compound	space group	functional	formation energy [eV/atom]
VTl2F11	P-62m	ML-r2SCAN+U	-2.2
RhSc3Si3	Pca2_1	ML-r2SCAN+rVV10	-1.0